Rough figures, taken from calculations and perturbed at random

{"formula": "α-quartz SiO2", "case": "nearest-neighbor pair of a S_O substitution and a nitrogen atom occupying an oxygen site", "xc": "approximate HSE06", "binding energy (positive if they attract) (N_O(0) + S_O(+1) → N_O–S_O(+1)) [eV]": 1.38}
{"formula": "InGaZnO4", "sg": "P2/m", "case": "first-neighbour pair formed by a single Sn atom replacing In and the Al-on-Ga substitution, an ordered alloy", "xc": "approximate HSE06", "reaction energy gain for Al_Ga(0) + Sn_In(+1) → Al_Ga–Sn_In(+1) [eV]": 0.31}
{"formula": "monoclinic HfO2", "case": "nearest-neighbour configuration of an interstitial Cu atom and Ca on the Hf sublattice", "xc": "approximate HSE06", "remark": "the host may rearrange around Ca_Hf(0)", "binding energy of the pair in charge state +2 [eV]": 0.69}
{"formula": "baddeleyite (ZrO2)", "case": "H_i defect and the O vacancy on neighbouring sites", "xc": "approximate HSE06", "pair binding energy at total charge +3 [eV]": -0.4}
{"formula": "wurtzite GaN", "case": "magnesium atom occupying a gallium site next to a Ga_i interstitial", "xc": "approximate HSE06", "remark": "Mg_Ga–Ga_i(+2) has rearranged away from the named sites", "binding energy (positive if they attract) (between neutral defects) [eV]": 4.59}
{"formula": "Hf0.5Zr0.5O2 in hafnia's polar orthorhombic form, with Hf and Zr in alternate (001) planes", "case": "V_O-V_O complex", "xc": "approximate HSE06", "binding energy for v_O(0) + v_O(+1) → v_O–v_O(+1) [eV]": 0.13}
{"formula": "diamond (C)", "case": "nearest-neighbor pair of S replacing a C atom and O at a C site", "xc": "approximate HSE06", "remark": "O_C–S_C(0) has rearranged away from the named sites", "defect-pair binding energy for O_C(0) + S_C(0) → O_C–S_C(0) [eV]": 5.73}
{"formula": "4H-SiC", "case": "Ga-on-Si substitution and the C-on-Si substitution side by side", "xc": "approximate HSE06", "Fermi-level-dependent binding energy at mid-gap [eV]": -0.07}
{"formula": "diamond cubic Si", "sg": "Fd-3m", "case": "Sn substituting for Si and B substituting for Si on neighbouring sites", "xc": "approximate HSE06", "binding energy (Fermi level at mid-gap) [eV]": 0.42}
{"formula": "diamond-cubic Ge", "case": "first-neighbour pair formed by an interstitial H atom and one H atom in an interstitial position", "xc": "approximate HSE06", "fixed-charge binding energy (q = 0) [eV]": 2.5}
{"formula": "bixbyite In2O3", "case": "first-neighbour pair formed by a vacant O site and F at a site normally held by O", "xc": "approximate HSE06", "neutral-state association energy [eV]": -0.15}
{"formula": "alpha-Al2O3", "sg": "R-3c", "case": "Ge_Al-H_i complex", "xc": "approximate HSE06", "remark": "some electrons of Ge_Al(-3) may be the host's own", "pair binding energy for a Fermi level at the conduction band's bottom [eV]": 0.01}